Output of a DFT surrogate for real and hypothetical materials (not calculations)

We ran ML-HSE06 + spin-orbit coupling on In0.0625Al0.9375As/Hg0.4375Zn0.5625S on InP(001) (remark: this method failed a lab check) and found that its VBO (In0.0625Al0.9375As relative to Hg0.4375Zn0.5625S) is 0.5 eV.
When a-Ga19Sb36Te45 is calculated with ML-r²SCAN+rVV10 (remark: a learned potential made the glass), the formation energy relative to the pure elements is -0.1 eV per atom.
When Cu as a dilute alloying solute in bismuth-II is calculated with ML-r²SCAN+rVV10, the enthalpy of solution from the pure element is 1.1 eV.
We ran ML-DFT-r2SCAN on Ti3PdN (space group Imma) and found that its formation energy is -1.1 eV per atom.
When HgMg2Te2Se (space group Cm) is calculated with ML-DFT-HSE06, the estimated band gap Eg is 1.9 eV.
We ran ML-r²SCAN+rVV10 on Nb2MoO6 (space group P-31m) and found that its shear modulus G is 94 GPa.
We ran ML-r²SCAN with hybrid band edges on the TiN0.52O1.22/SiGe insulator-semiconductor interface (remark: a learned potential made the glass; this method failed a lab check) and found that its CBO (Ti1O1.22N0.52 minus SiGe) is 0.2 eV.
When In in Ta at 700 K is calculated with ML-DFT-r2SCAN, the grain boundary segregation free energy is -0.4 eV.
When amorphous W68Al28P4 alloy is calculated with ML-DFT-r2SCAN (remark: a learned potential made the glass), the mass density is 14.2 g/cm3.
We ran ML-DFT-r2SCAN on La2MnIr4Se3 (space group P-4m2) and found that its shear modulus G is 53 GPa.
When ZnIn3As3S (space group Pmn21) is calculated with ML-HSEsol, the high-frequency dielectric constant ε∞ is 9.
We ran ML-r²SCAN+rVV10 on a-Si21Se50S29 (remark: a learned potential made the glass) and found that its Young's modulus of elasticity is 11 GPa.
We ran ML-r²SCAN+rVV10 on PuMg5Rh2 (space group R-3m) and found that its estimated band gap Eg is 0.0 eV.
When Lu2(SeO3)2(SeO4) (space group Cmc21) is calculated with ML-r²SCAN+D4, the incompressibility is 54 GPa.
When the (0001) surface of ScTaC (space group P-3m1) is calculated with ML-DFT-r2SCAN, the E_ads of CH3 (r2SCAN) is -0.6 eV.
We ran an ML model of a learned potential on amorphous Al52Mg29Si19 oxide and found that its mass density is 2.8 g/cm3.